Surrogate-model predictions for known or invented materials:

Task: estimate the ML-r²SCAN+U shifted to the HSE06 gap result for LaSm₂Fe₄CuO₁₂ (P3m1).
Answer: long-wavelength index of refraction 2.72

Task: estimate the ML-r²SCAN+rVV10 shifted to the HSE06 gap result for Sc2Te3 (P-1).
Answer: long-wavelength index of refraction 3.27

Q: What does ML-r²SCAN+rVV10 shifted to the HSE06 gap give for Cs₂PdBr₄ (cesium tetrabromopalladate(II)) (P4/mmm)?
A: The long-wavelength index of refraction is 1.76.

Q: What does ML-r²SCAN+U shifted to the HSE06 gap give for ZrMnV4Ga2O16 (P-1)?
A: The long-wavelength index of refraction is 2.16.